Machine-learning estimates, not calculations

CuAl(001) (C2/m)/PaIr3(100) (Pm-3m) interface; ML-r2SCAN+rVV10; work of interfacial separation 5.6 J m⁻²
Pd3S(001) (Cmcm)/Ti6O(0001) (P-31c) interface; ML-r2SCAN+rVV10; work of interfacial separation 4.23 J m⁻²
LaNi2(110) (Fd-3m)/Nb3Au(110) (Pm-3n) interface; ML-r2SCAN+rVV10; work of interfacial separation 4.26 J m⁻²
Fd-3m LiGa(110) on F-43m HfPdSn(110); ML-r2SCAN+rVV10 (remark: this method failed a lab check: work of separation); work of interfacial separation 2.75 J m⁻²
IrF3(01-12) (R-3c)/SrCO3(101) (Pnma) interface; ML-r2SCAN+rVV10; work of interfacial separation 1.35 J m⁻²
PdTe(10-10) (P63/mmc)/CuAl2(211) (I4/mcm) interface; ML-r2SCAN+rVV10; work of interfacial separation 1.64 J m⁻²
P-6m2 TaN(10-11) on F-43m CdSe(111)A; ML-r2SCAN+rVV10 (remark: this method failed a lab check: work of separation); work of interfacial separation 2.43 J m⁻²
Mo2N(100) (I41/amd)/RbPrSe2(0001) (R-3m) interface; ML-r2SCAN+rVV10 (remark: this method failed a lab check: work of separation); work of interfacial separation 0.45 J m⁻²
MnPt(001) (P4/mmm)/YSi2(001) (I41/amd) interface; ML-r2SCAN+rVV10; work of interfacial separation 4.24 J m⁻²
CdTe(111)B (F-43m)/MoS2(0001) (P63/mmc) interface; ML-r2SCAN+rVV10; work of interfacial separation 0.26 J m⁻²
P-3m1 Sm2O2S(0001) on R-3m Ca2PI(0001); ML-r2SCAN+rVV10; work of interfacial separation 0.16 J m⁻²
Pm-3m VIr3(100) on I-4 ZnAl2Te4(100); ML-r2SCAN+rVV10 (remark: this method failed a lab check: work of separation); work of interfacial separation 2.49 J m⁻²
SiO2(10-10) (P3221)/MgI2(0001) (P-3m1) interface; ML-r2SCAN+rVV10; work of interfacial separation 0.25 J m⁻²
Nb4AlC3(0001) (P63/mmc)/Ba3Nb2O8(01-12) (R-3m) interface; ML-r2SCAN+rVV10 (remark: this method failed a lab check: work of separation); work of interfacial separation 1.15 J m⁻²
Ca(111) (Fm-3m)/HfSi(001) (Pnma) interface; ML-r2SCAN+rVV10; work of interfacial separation 1.91 J m⁻²
Mo5Ge3(101) (I4/mcm)/RuAl2(001) (Fddd) interface; ML-r2SCAN+rVV10 (remark: this method failed a lab check: work of separation); work of interfacial separation 3.13 J m⁻²